We used a machine-learned model to estimate what the named method would give for every value below; these are not calculations or measurements. Some random noise has been added.

This section concerns F on S's site next to O on S's site in zinc-blende ZnS (F-43m), whose binding energy of the complex for neutral defects (positive means attraction) in ML-HSE06 hybrid DFT is 0.82 eV.
As for bixbyite-type In2O3 (110) covered first with oxygen impurities at 1.4e15 cm⁻² and then with Au (001) (remark: not checked against measurements), the work of adhesion (energy per area to part the interface into relaxed surfaces, leaving the impurity where the energy is lower) with ML-r2SCAN meta-GGA comes out at about 0.4 J m-2.
At the ML-r2SCAN meta-GGA level, the segregation energy (minimum dopant energy over interface sites minus its energy within the semiconductor) for the H_i defect at the junction of Y0.8Al0.2O1.5 and Si (001) (remark: an idealized interface; a learned potential made the glass) is -0.6 eV.
For YB2 on Ge (001) with silicon on the Ge sublattice at the interface (remark: an idealized interface), the ML-r2SCAN meta-GGA segregation energy (minimum dopant energy over interface sites minus its energy within the semiconductor) is 0.0 eV.
Evaluating the binding energy (positive if they attract) (between neutral defects) for the (Pd_{Ge} + W_{Ge}) complex in zinc-blende Si0.5Ge0.5 (#216, ordered alloy structure) with ML-HSE06 hybrid DFT gives about 0.47 eV.
